# Properties predicted by machine learning for known or invented materials

ML-r2SCAN gives Li₂SO₃ (011̄2) (P3̄) a surface energy σ of 0.32 J/m².